At the ML-HSE06 + SOC level, the interface of AlxGa1−xSb (x = 0.3125) with AlxGa1−xSb (x = 0.75) grown on In0.46Al0.54As(001) (remark: this method failed a lab check) shows a band offset CBM(Al0.75Ga0.25Sb) − CBM(Al0.3125Ga0.6875Sb) of -0.10 eV. According to ML-r2SCAN+U, the (1 1 1) face of GaO4V (No. 63) (from the bulk band edges) has an IP of 8.50 eV. According to ML-HSE06, O14Si4SrV2 (No. 2) has an estimated E_gap of 4.25 eV. According to ML-r2SCAN+rVV10, Cl6RaRu (No. 15) has an E_f of -1.62 eV/atom. According to ML-r2SCAN+rVV10, Ce2S6Tl3Y (No. 12) has a m_e* of 6.5 m_0. According to ML-r2SCAN, GaSi5Zn3 (No. 44) has a bulk modulus K of 82 GPa. According to an ML model of a learned potential, amorphous germanium-tellurium-sulfur (23 at.% Ge, 58 at.% Te and 19 at.% S) has a ρ of 4.76 g/cc. According to ML-r2SCAN+rVV10, C12H12N4NiO4 (No. 70) (remark: without LO-TO splitting) has a maximum zone-center phonon frequency (no LO-TO splitting) of 3351 cm⁻¹.